{"formula": "LaNi2In2", "sg": "Cmmm, No. 65", "case": "(201) face", "xc": "an ML model of the study of adsorption in HSE06+D4 (starting from r2SCAN's structures)", "ΔE_S* (HSE06+D4) [eV]": -2.44}